Formula  Method  Interface energy [J/m²]
hafnium dihydride on a c-BN(001) substrate  ML-r²SCAN  3.11
RhTe on 3C-SiC(001)  ML-r²SCAN  0.94
erbium dihydride on a zinc selenide (001) substrate  ML-r²SCAN  -0.90
erbium antimonide on an aluminum arsenide (110) substrate  ML-r²SCAN  0.58
YCo3 on a Ga2AsSb(110) substrate  ML-r²SCAN  -0.06
NbSn2 on a diamond(111) substrate  ML-r²SCAN  3.55
ZrZn2 on AlN(000-1)  ML-r²SCAN  1.32
niobium digermanide on an aluminum nitride (000-1) substrate  ML-r²SCAN  2.50
ErPt2 on Si(001), with segregated P  ML-r²SCAN  0.05
HfOs on an AlGaSb2(110) substrate  ML-r²SCAN  0.88
gadolinium hexaboride on a silicon(111) substrate, with segregated Ba  ML-r²SCAN  0.99
Nb3Ge on c-BN(001)  ML-r²SCAN  3.41